Task: estimate the ML-DFT-r2SCAN result for Ca3MgAu4 (P4/mmm).
Answer: estimated VBM–CBM gap 0.00 eV

Q: What does ML-rev-vdW-DF2 give for Sn3SeS2 (P-3m1)?
A: The estimated VBM–CBM gap is 0.00 eV.

Task: estimate the ML-DFT-r2SCAN result for Sr2ReSn4Pd6 (Pbam).
Answer: estimated VBM–CBM gap 0.00 eV

Task: estimate the ML-DFT-r2SCAN result for Zr2RuZn3 (R-3m).
Answer: estimated VBM–CBM gap 0.00 eV

Task: estimate the ML-r²SCAN+rVV10 result for H32C31N2Cl2O6 (P2_1/c).
Answer: estimated VBM–CBM gap 2.62 eV

Q: What does ML-r²SCAN+rVV10 give for RbK2SbS4 (I-42m)?
A: The estimated VBM–CBM gap is 2.75 eV.

Task: estimate the ML-r²SCAN+U result for Ba3CaZn2Fe3O9 (Pc).
Answer: estimated VBM–CBM gap 1.63 eV

Task: estimate the ML-r²SCANh result for Mg6Pb8Ti9O32 (R-3m).
Answer: estimated VBM–CBM gap 3.18 eV

Q: What does ML-DFT-r2SCAN give for KDy4Ga8HgAu5 (P1) (remark: 4f levels left out)?
A: The estimated VBM–CBM gap is 0.00 eV.

Task: estimate the ML-DFT-r2SCAN result for Sr7MnB2Mo2Pd4 (R3m).
Answer: estimated VBM–CBM gap 0.00 eV

Q: What does ML-DFT-r2SCAN give for Th2Zr2Ir (I4/mmm)?
A: The estimated VBM–CBM gap is 0.00 eV.

Task: estimate the ML-r²SCAN+rVV10 result for CsW(O2)F5 (C2).
Answer: estimated VBM–CBM gap 3.31 eV

Q: What does ML-DFT-r2SCAN give for MgTeIn (P4/nmm)?
A: The estimated VBM–CBM gap is 0.00 eV.

Q: What does ML-DFT-PBEsol give for Sc5S8 (I4_1md)?
A: The estimated VBM–CBM gap is 0.00 eV.

Q: What does ML-r²SCAN+rVV10 give for CsAlSi4Te10 (I-4)?
A: The estimated VBM–CBM gap is 1.96 eV.

Task: estimate the ML-DFT-r2SCAN result for MgRu2Ge2 (P4/mbm).
Answer: estimated VBM–CBM gap 0.00 eV